Crystal & Symmetry & Case & Method & Surface energy γ [J m-2] \\
\hline
La$_{10}$Na$_2$Cs$_2$O$_{17}$ & #15 & (111) surface plane & ML-DFT-r2SCAN & 0.65 \\
LaCsS$_2$ & #162 & (0001) surface plane & ML-r2SCAN+rVV10 & 0.47 \\